A fitted model's guesses for known or invented materials (not first-principles results)

According to ML-r2SCAN, the (10-14) face of rhombohedral ZnZr3N (R-3c) has a workfunction of 3.3 eV.
According to ML-r2SCAN, the (0001) face of rhombohedral GaZr6O (R-3) has a workfunction of 4.1 eV.